Estimates for ideal, clean interfaces

At the ML-estimated r2SCAN+rVV10 level, tetragonal AlInP₂(100) [zincblende (110)] on top of tetragonal Sr₂ZnN₂(001) shows an ideal work of separation (W_sep) of 1 J m⁻². According to ML-estimated r2SCAN+rVV10, C2/m Hf2Te(001) on I4/mmm TiAl3(112) has an ideal work of separation (W_sep) of 1.63 J m⁻². According to ML-estimated r2SCAN+rVV10, hexagonal Cr₂AlC(0001) on top of trigonal AgScSe₂(10-12) (remark: this method failed a lab check: work of separation) has an ideal work of separation (W_sep) of 2.4 J m⁻². According to ML-estimated r2SCAN+rVV10, orthorhombic Y₃Ge₅(001) on top of anti-ThCr2Si2-type Gd₂BiO₂(001) has an ideal work of separation (W_sep) of 1.95 J m⁻².